Task: estimate the ML-r2SCAN shifted to the HSE06 gap result for CsInBr2F4 in R-3m.
Answer: long-wavelength birefringence 0.212

Q: What does ML-r²SCAN give for ScAlF6 in R-3?
A: The r2SCAN-calculated gap in the absence of spin-orbit effects is 7.51 eV.

Task: estimate the ML-HSEsol result for MnRh3Si8P12 in P1.
Answer: energy advantage of parallel spin alignment over the best alternative arrangement -1 meV per magnetic atom

Task: estimate the ML-r²SCAN result for La2Pt3CuGe4 in P-4m2.
Answer: optical reflectivity R at 550 nm 44.3 %

Task: estimate the ML-HSE06 + SOC result for In0.6875Ga0.3125As/GaAs0.6875Sb0.3125 on In0.75Al0.25As(001).
Answer: predicted energy gap of the second layer 0.423 eV

Q: What does ML-r2SCAN + SOC give for Cu2ZnSnO4 in C2/c?
A: The conduction-band spin splitting Δ_c is 0.0 meV.

Q: What does ML-r2SCAN+rVV10 give for VN(100) covered by W5Si3(100)?
A: The Φ(film) − Φ(substrate) is 0.66 eV.

Task: estimate the ML-r²SCAN result for OCoFeCu in Pmmm.
Answer: Fermi-level spin polarization -41 %

Task: estimate the ML-r²SCAN result for CaSr2Au3 in P4/mmm.
Answer: optical reflectivity R at 633 nm 57.9 %

Task: estimate the ML-r2SCAN+U and HSE06 result for Be3Mn4Si3N12Se in P-43n.
Answer: longitudinal piezoelectric d constant maximised over direction 1.2 pC/N

Task: estimate the ML-r2SCAN shifted to the HSE06 gap result for Cs2LiScF6 in Fm-3m.
Answer: 589 nm absorption coefficient due to k-conserving transitions 0.0 per μm

Task: estimate the ML-r2SCAN with HSE06's shift result for amorphous B–Si–Zr–O (19.8 at.% B, 15 at.% Si, 1.8 at.% Zr and 63.4 at.% O) (remark: a learned potential made the glass; this method failed a lab check).
Answer: index of refraction (n) for 633 nm light 1.495

Q: What does ML-r2SCAN+rVV10 give for PdTeS4 in C2/m?
A: The average interband ε₂ between 800 and 2500 nm is 7.1.

Q: What does ML-r²SCAN give for C5Pb4SbO15 in C2/m?
A: The cohesive energy E_c is 5.15 eV atom⁻¹.

Task: estimate the ML-r²SCAN result for Rb2CaPbF6 in Fm-3m.
Answer: maximum IR mode intensity 1255 km/mol

Q: What does ML-r²SCAN give for Ca4Sb3RhSeS3 in Pmm2?
A: The λ_dip (reflectance) is 454 nm.

Task: estimate the ML-r2SCAN+rVV10 result for Y3Sc3HfTe8 in R-3m.
Answer: optical reflectivity R at 650 nm 21.3 %

Task: estimate the ML-HSE06 result for Sm2O3 in R-3c.
Answer: mass density 7.21 g/cc

Q: What does ML-r²SCAN give for Cd3ReO6 in P1?
A: The E is 104 GPa.

Q: What does ML-r2SCAN+U give for MgZrWO6 in Imm2?
A: The predicted ∂E_g/∂(ln V) is -1.64 eV.

Q: What does ML-r²SCAN give for VRuCoPt in Pmmm?
A: The DOS at the Fermi level is 0.554 per eV per atom.

Task: estimate the ML-r²SCAN result for Sr3Zr2Al2Zn in P-1.
Answer: ε″ (interband, 3 eV) 9.4

Task: estimate the ML-r2SCAN+rVV10 result for Rb2Cu2TiTe4 in P42/mcm.
Answer: predicted direct gap E_g^dir 1.21 eV

Task: estimate the ML-r²SCAN result for ScPd6P in P4/mmm (remark: probably metallic, and in good metals electrons carry most of the heat).
Answer: minimum lattice thermal conductivity 0.87 W/(m K)

Q: What does ML-r²SCAN give for Sc5Ga2Si in I4/mcm?
A: The cohesive energy E_c is 4.45 eV atom⁻¹.

Q: What does ML-r²SCAN give for ScTi5As4 in C2/m?
A: The single-crystal elastic constant C11 is 203 GPa.

Task: estimate the ML-r2SCAN+rVV10 with HSE06 band edges result for MnIr(110) on a Fe2O3(0001) substrate (remark: this method failed a lab check).
Answer: p-SBH 2.30 eV

Q: What does ML-r²SCAN give for the (110) surface plane of zincblende Sn0.5Si0.5?
A: The average surface stress (f_xx + f_yy)/2 (positive in tension) is 0.60 N/m.

Task: estimate the ML-r²SCAN result for ZnCo7 in P4/mmm.
Answer: absorption cross section per unit volume of a small sphere in water from 400 to 700 nm 15.6 μm²/μm³

Q: What does ML-r2SCAN+rVV10 give for Na5Cu3AgAu15O16 in P-1 (absolute temperature 300 K)?
A: The lattice thermal conductivity κ_L is 1.51 W/(m K).

Q: What does ML-r²SCAN give for NaSr4Mg6SiBi3S17 in P212121?
A: The predicted rate of change of the minimum vertical gap with the natural logarithm of volume is 1.27 eV.

Q: What does ML-r2SCAN+rVV10 give for YCrTe3 in C2?
A: The smallest principal plasma frequency is 0.53 eV.